| Formula | Symmetry | Functional | Result |
|---|---|---|---|
| TiMnTeO6 | P312 | ML-r²SCAN+U shifted to the HSE06 gap | threshold energy for direct absorption of 10 per micrometer 3.49 eV |
| BaRa3Mo4As8O32 | P-3m1, trigonal | ML-r²SCAN+U shifted to the HSE06 gap | constringence 23.1 |
| ZnRuGa2 | P4/mmm, tetragonal | ML-r²SCAN | −Re(ε)/Im(ε) at a wavelength of 633 nm 0.10 |
| C3H10Mn2N2Se2 | Cmc21, orthorhombic | ML-r²SCAN+rVV10 and HSE06 | highest shear-mode piezoelectric charge coefficient 10.9 pC/N |
| Cs2Ni3RuF12 | P-62m, hexagonal | ML-r²SCAN shifted to the HSE06 gap | 589 nm birefringence 0.028 |
| LiMgBi | F-43m, cubic | ML-r²SCAN+rVV10 and r²SCAN | highest longitudinal piezoelectric coefficient g 6 mV m/N |
| MgH2SeBr2 | Cmc21, orthorhombic | ML-r²SCAN with spin–orbit coupling | valence-band spin-splitting coefficient α 0.1126 eV Å |
| MgSrTe2 | P-4m2, tetragonal | ML-r²SCAN and r²SCAN+rVV10 | highest LO frequency of the IR-active modes 280 cm^-1 |